Estimates for ideal, clean interfaces

Within surrogate r²SCAN+rVV10, KMgF$_3$(110) with a Co$_2$MnSi(110) overlayer (remark: this method failed a lab check: work of separation) is found to have a work of separation W$_{sep}$ of 0.64 J/m2.
Within surrogate r²SCAN+rVV10, TiSe(10$\bar{1}$0) with a Fe$_3$C(010) overlayer is found to have a work of separation W$_{sep}$ of 2.44 J/m2.
Within surrogate r²SCAN+rVV10, CuAl$_2$(101) with a Ni(110) overlayer is found to have a work of separation W$_{sep}$ of 4.08 J/m2.
Within surrogate r²SCAN+rVV10, the Fe(110)/PtSi(210) interface (remark: this method has passed no lab check, and failed one on pairs that react) is found to have a work of separation W$_{sep}$ of 3.08 J/m2.
ZrB$_2$(10$\bar{1}$1) with a HfC(100) overlayer was studied in surrogate r²SCAN+rVV10, where its work of separation W$_{sep}$ equals 2.62 J/m2.
SiO$_2$(001) [I$\bar{4}$2d] with a V(110) overlayer was studied in surrogate r²SCAN+rVV10 (remark: this method failed a lab check: work of separation), where its work of separation W$_{sep}$ equals 3.06 J/m2.
Ba$_3$V$_2$O$_8$(01$\bar{1}$5) with a PtGe(001) overlayer was studied in surrogate r²SCAN+rVV10 (remark: this method failed a lab check: work of separation), where its work of separation W$_{sep}$ equals 0.88 J/m2.
Within surrogate r²SCAN+rVV10, MgSiN$_2$(100) with a Nb$_4$O$_5$(100) overlayer (remark: this method failed a lab check: work of separation) is found to have a work of separation W$_{sep}$ of 2.96 J/m2.
Ta$_4$AlC$_3$(0001) with an YMg(110) overlayer was studied in surrogate r²SCAN+rVV10, where its work of separation W$_{sep}$ equals 3.1 J/m2.
Within surrogate r²SCAN+rVV10, MgTe(10$\bar{1}$0) with a WN(10$\bar{1}$0) overlayer (remark: this method failed a lab check: work of separation) is found to have a work of separation W$_{sep}$ of 0.43 J/m2.
Within surrogate r²SCAN+rVV10, Mg$_2$NF(001) with a Mo(100) overlayer (remark: this method failed a lab check: work of separation) is found to have a work of separation W$_{sep}$ of 1.77 J/m2.
Within surrogate r²SCAN+rVV10, BaGeF$_6$(10$\bar{1}$0) with a Pt(111) overlayer (remark: this method failed a lab check: work of separation) is found to have a work of separation W$_{sep}$ of 0.34 J/m2.
PdSb$_2$(110) with a PdCu$_3$(110) overlayer was studied in surrogate r²SCAN+rVV10, where its work of separation W$_{sep}$ equals 3.01 J/m2.
Within surrogate r²SCAN+rVV10, Th(110) with a TiGe$_2$(111) overlayer is found to have a work of separation W$_{sep}$ of 2.97 J/m2.
Within surrogate r²SCAN+rVV10, CsPbCl$_3$(100) with a CsH(100) overlayer is found to have a work of separation W$_{sep}$ of 0.4 J/m2.
LiRhO$_2$(10$\bar{1}$4) with a TiAlN$_2$(001) [rock salt (100)] overlayer was studied in surrogate r²SCAN+rVV10 (remark: this method failed a lab check: work of separation), where its work of separation W$_{sep}$ equals 4.42 J/m2.
Within surrogate r²SCAN+rVV10, P63/mmc PdTe(10-11) on Pmmn RuB2(100) is found to have a work of separation W$_{sep}$ of 2.54 J/m2.
Within surrogate r²SCAN+rVV10, Hf$_3$Si$_2$(100) with an Ag(100) overlayer is found to have a work of separation W$_{sep}$ of 2.59 J/m2.
the Ca(111)/HfSi(111) interface was studied in surrogate r²SCAN+rVV10 (remark: this method has passed no lab check, and failed one on pairs that react), where its work of separation W$_{sep}$ equals 1.92 J/m2.
Within surrogate r²SCAN+rVV10, YCu$_5$(0001) with a PdHg(101) overlayer is found to have a work of separation W$_{sep}$ of 3 J/m2.
P21/m Ir4Si5(001) on Pnma PdGe(011) was studied in surrogate r²SCAN+rVV10, where its work of separation W$_{sep}$ equals 2.86 J/m2.
Within surrogate r²SCAN+rVV10, P4/mcc NbTe4(110) on Fm-3m RbCl(100) (remark: this method failed a lab check: work of separation) is found to have a work of separation W$_{sep}$ of 0.13 J/m2.
Th(100) with a Hf$_3$Ge(100) overlayer was studied in surrogate r²SCAN+rVV10, where its work of separation W$_{sep}$ equals 2.72 J/m2.
Within surrogate r²SCAN+rVV10, TbN(100) with a SiO$_2$(001) [P4$_3$2$_1$2] overlayer is found to have a work of separation W$_{sep}$ of 2.03 J/m2.
Within surrogate r²SCAN+rVV10, Pm-3m SrTl(100) on Pnma CaZrO3(010) (remark: this method failed a lab check: work of separation) is found to have a work of separation W$_{sep}$ of 1.59 J/m2.
Ag(111) with a Ti$_8$C$_5$(01$\bar{1}$2) overlayer was studied in surrogate r²SCAN+rVV10, where its work of separation W$_{sep}$ equals 2.1 J/m2.
ScVO$_4$(101) with a BaMoO$_3$(110) overlayer was studied in surrogate r²SCAN+rVV10 (remark: this method failed a lab check: work of separation), where its work of separation W$_{sep}$ equals 1.37 J/m2.
Within surrogate r²SCAN+rVV10, Pb(110) with a Ti$_3$Ge(110) overlayer is found to have a work of separation W$_{sep}$ of 1.8 J/m2.
ScTe(10$\bar{1}$0) with a TiAl(001) overlayer was studied in surrogate r²SCAN+rVV10, where its work of separation W$_{sep}$ equals 1.54 J/m2.
Within surrogate r²SCAN+rVV10, R-3m Ti8C5(0001) on P63/mmc AlTi4N3(0001) is found to have a work of separation W$_{sep}$ of 6.01 J/m2.
cubic ZnS(111)B with a BaF$_2$(111) overlayer was studied in surrogate r²SCAN+rVV10, where its work of separation W$_{sep}$ equals 0.54 J/m2.
WN(10$\bar{1}$2) with a LaCd(100) overlayer was studied in surrogate r²SCAN+rVV10, where its work of separation W$_{sep}$ equals 3.16 J/m2.